# Predictions of a model fitted to DFT for materials that may not exist

| compound | space group | method | result |
|---|---|---|---|
| PH5C6Br6N2 | P-1 | ML-r2SCAN+rVV10 | cohesive energy 4.04 eV/atom |
| rhombohedral BaLa2Ti | #160 | ML-r2SCAN | mean sound speed 1.61 km/s |
| rhombohedral CdSb2Te4 | #146 | ML-r2SCAN+rVV10 | density 6.30 g/cm³ |
| hexagonal Ti6Be9Al21Os4 | #194 | ML-r2SCAN | size of the spin polarisation at Fermi level 2.0 % |